Compound, Symmetry, System, Method, Result
monoclinic KNa₅BeGe₂P₄, P2₁/c, -, ML-r²SCAN+rVV10, vibrational contribution to the free energy at 200 K 14.4 meV per atom
cubic Cr₂SnSe₄, Fd3̄m, -, ML-r²SCAN, C12 64 GPa
triclinic SrCaHfSnN₄, P1, T = 300 K, ML-r²SCAN, median τ_ph (heat carriers) 10.5 ps
orthorhombic Hf₂TiO₆, Pmma, -, ML-r²SCAN, predicted E_g^dir 3.28 eV
orthorhombic YMg₂VN₄, Pmn2₁, -, ML-r²SCAN, vibrational contribution to the free energy at 200 K 67.7 meV per atom
tetragonal Ba₁₁Sr₄AgO₁₆(112) slab, I4/mmm, -, ML-r²SCAN, energy of filled surface states above the top of the valence band 0.168 eV
trigonal Na₂SnF₆, P3̄1m, -, ML-r²SCAN shifted to the HSE06 gap, double refraction for 589 nm light 0.0070
orthorhombic Y₆Hf₂Al₁₂Ir, Aea2, -, ML-r²SCAN, interband ε_2 averaged over 800–2500 nm 36.8
triclinic Li₂GdFeTa₂₀O₃₂, P1, -, ML-r²SCAN, energy change from FM to the most stable non-FM ordering -1 meV per magnetic atom
Ba2Ag12Al5, R-3m, -, ML-r²SCAN, absorptive part of the interband relative permittivity at 0.75 eV 74
tetragonal TiPt₅Si, P4/mmm, -, ML-r²SCAN, percentage of solar radiation absorbed by an opaque slab 41.5 %
tetragonal TaIr₂In₉, P4/mmm, -, ML-r²SCAN, logarithmic volume derivative of the magnetic moment 3.88
triclinic Ca₂Zn₄InSn₂F₁₉, P1̄, T = 300 K, ML-r²SCAN, wave-like tunneling share of κ_L in percent 50.7
K4ZrHg2I10Br2, P-1, -, ML-r²SCAN + SOC, spin-splitting coefficient α for conduction electrons 0.0000 eV Å
monoclinic Ba₄La₆Ta₆Zn₂O₃₁, Cc, -, ML-r²SCAN+U and HSE06, ε_ionic 27.0
Rb2Ra2FeNb3O12, R3m, -, ML-r²SCAN+U, magnetisation μ_0M 0.000 T